# Learned estimates of DFT results for possibly hypothetical materials

1. Hg<sub>0.375</sub>Cd<sub>0.5</sub>Mg<sub>0.125</sub>S<sub>0.1875</sub>Se<sub>0.25</sub>Te<sub>0.5625</sub>/HgZnTe (6.25% Hg) heterostructure, (001) orientation, at the in-plane lattice constant of InP: ML-HSE06+SOC (remark: this method failed a lab check) conduction band lineup (second layer measured from the first layer) 1.32 eV
2. melt-quenched amorphous ITZO (Sn:In:Zn = 66:26:8): ML-r²SCAN+rVV10 (remark: a learned potential made the glass) energy of formation -1.74 eV/atom
3. Hf<sub>3</sub>Cr<sub>2</sub>Bi<sub>3</sub>Se<sub>2</sub>Cl<sub>23</sub> (Cc): ML-r²SCAN+rVV10 predicted electronic band gap 1.87 eV
4. Pd<sub>6</sub>AuIn (C2/m): ML-r2SCAN ω<sub>p</sub> 4.62 eV
5. NdNpPaFeO<sub>8</sub> (P4/mmm): ML-r2SCAN formation energy per atom -3.24 eV/atom
6. CsRbZrO<sub>3</sub> (C2/c): ML-r2SCAN direction-averaged coefficient of linear thermal expansion (CLTE) at 300 K 15.8 10⁻⁶/K
7. NaGaO2 (Pna21): ML-r²SCAN+U, with HSE06's ε∞ static dielectric constant 6.07
8. CdGa<sub>2</sub>Co<sub>14</sub>GeAs<sub>6</sub> (I4/mmm), As interstitial migration, path: the easiest: ML-r²SCAN+rVV10 on a learned potential's paths E<sub>m</sub> 0.93 eV